Surrogate-model predictions

Within ML-predicted hybrid DFT (HSE06), the Si_O–P_Hf center in baddeleyite-type HfO2 (remark: shallow levels aren't counted) is found to have a transition level above valence band (+5/+3) of 2.27 eV.